Machine-learning estimates, not calculations

the Ni3Se2(10-11)/Pb(110) interface was studied in surrogate r2SCAN+rVV10, where its work of separation equals 0.94 J/m².

the Hf3Si2(110)/ScPtSb(110) interface was studied in surrogate r2SCAN+rVV10 (remark: this method failed a lab check: work of separation), where its work of separation equals 3.04 J/m².

Cmcm ScGe(001) on Cmcm TiSi2(021) was studied in surrogate r2SCAN+rVV10, where its work of separation equals 2.07 J/m².

the Cu2ZnSiTe4(001)/ZnTe(100) interface was studied in surrogate r2SCAN+rVV10, where its work of separation equals 0.81 J/m².

the rock salt-structured ZrN(110)/Pd(111) interface was studied in surrogate r2SCAN+rVV10 (remark: this method has passed no lab check, and failed one on pairs that react), where its work of separation equals 3.82 J/m².

the BaNbO3(110)/Hf(0001) interface was studied in surrogate r2SCAN+rVV10, where its work of separation equals 2.81 J/m².

the CdP2(100)/CdZnTe2(100) [zincblende (110)] interface was studied in surrogate r2SCAN+rVV10, where its work of separation equals 0.47 J/m².

the Th(100)/FeP2(101) interface was studied in surrogate r2SCAN+rVV10 (remark: this method failed a lab check: work of separation), where its work of separation equals 3.54 J/m².

Within surrogate r2SCAN+rVV10, the RbCl(100)/MgTe(10-10) interface is found to have a work of separation of 0.39 J/m².

Within surrogate r2SCAN+rVV10, the Ti(0001)/CoGa(110) interface is found to have a work of separation of 4.51 J/m².

the ruthenium diboride-structured RuB2(210)/Al(111) interface was studied in surrogate r2SCAN+rVV10 (remark: this method has passed no lab check, and failed one on pairs that react), where its work of separation equals 2.74 J/m².

Fm-3m LaSe(100) on P-4m2 InGaSb2(112) [zincblende (110)] was studied in surrogate r2SCAN+rVV10 (remark: this method failed a lab check: work of separation), where its work of separation equals 1.02 J/m².

the Ni3Si(100)/TiO(201) interface was studied in surrogate r2SCAN+rVV10, where its work of separation equals 3.43 J/m².

the Zr(10-11)/KCl(100) interface was studied in surrogate r2SCAN+rVV10 (remark: this method failed a lab check: work of separation), where its work of separation equals 0.54 J/m².

P63/mmc Tc(0001) on Fd-3m Ge(111) was studied in surrogate r2SCAN+rVV10 (remark: this method failed a lab check: work of separation), where its work of separation equals 2.82 J/m².

the LaZn5(11-21)/SrCN2(11-20) interface was studied in surrogate r2SCAN+rVV10 (remark: this method failed a lab check: work of separation), where its work of separation equals 0.86 J/m².